Estimates, from a fitted model

Columns: ML-estimated band gap [eV]; ML-estimated zero-frequency dielectric constant; ML-estimated characteristic Debye temperature [kelvin]; ML-estimated mean atomic volume [Å³]
MnBiTiO6, 1.88 47 425 11.89
Ca4Sb3S8Cl, 1.96 26 264 24.3
ScNi0.98Ca0.02Sb, 0.28 21 397 18.74
Pb0.85Bi0.15Se, 0.12 250 165 28.9
Zr0.99Cu0.01O2 (P4_2/nmc), 5.33 43 516 11.19
La2Cs3I9, 3.86 7.9 109 47.2
GaAs0.94P0.06O4 (P3_121), 5.47 6.3 334 13.49
SrMoN2, 0.83 18 495 13.24